Approximate values from a learned model for materials that may not exist (not simulated directly):

Formula  Theory  Remark  Result
Zr₃Cd in contact with HfO₂  ML-DFT (r2SCAN)  a learned potential made the glass; this method failed a lab check  metal gate effective work function 3.5 eV
Sc₀.₉Ta₀.₁O₁.₆/Si  ML-r2SCAN with hybrid band edges  a learned potential made the glass; this method failed a lab check  conduction band offset (insulator minus the semiconductor) 1.4 eV